These calculated values have been blurred a little, so none is exact.

For an Y monovacancy adjacent to O-site N in cubic Y2O3, the transition level above valence band (0/-3) expected from approximate r2SCAN meta-GGA is about 2.76 eV.
Going by approximate HSE06 hybrid DFT, the transition level above valence band (+3/-1) for O-site N adjacent to Zn-site Li in monoclinic InGaZnO4 (P2/m, ordered alloy) should be about 0.82 eV.
Approximate HSE06 hybrid DFT | Al-site Ca adjacent to Al-site C in alpha-Al2O3 (R-3c) | transition level above valence band (-1/-2) | about 5.51 eV
Approximate PBE0 | Hf-site Ti adjacent to O-site C in baddeleyite-type HfO2 (remark: some electrons of C_O–Ti_Hf(-3) may be the host's own) | transition level above valence band (-2/-3) | 5.34 eV
With approximate PBE0, the transition level above valence band (+1/0) for Zn-site Li adjacent to O-site F in monoclinic InGaZnO4 (P2/m, ordered alloy) is 0.34 eV.
The approximate HSE06 hybrid DFT prediction for the transition level above valence band (+2/0) of a Si-on-N antisite adjacent to a Si-on-N antisite in β-Si3N4 is 1.06 eV.
Next is the F self-interstitial adjacent to a Ca monovacancy in α-CaF2 (remark: the host may rearrange around v_Ca–F_i(+1)), where approximate PBE0 puts the transition level above valence band (+1/0) at about 1.49 eV.
In approximate r2SCAN meta-GGA, the transition level above valence band (+4/+2) associated with Hf-site Zr adjacent to O-site S in monoclinic HfO2 (P2_1/c) is about 0.63 eV.
The entry for Hf-site Ti adjacent to O-site N in ferroelectric orthorhombic HfO2 records the approximate r2SCAN meta-GGA transition level above valence band (-2/-3) as 4.5 eV.
For interstitial H adjacent to a Zr monovacancy in monoclinic HfZrO4 (Pc, ordered alloy) (remark: the host may rearrange around v_Zr–H_i(0)), the transition level above valence band (0/-1) expected from approximate PBE0 is about 2.5 eV.
For Ga-site Be adjacent to Ga-site Al in β-Ga2O3, the transition level above valence band (0/-1) expected from approximate r2SCAN meta-GGA is about 0.79 eV.
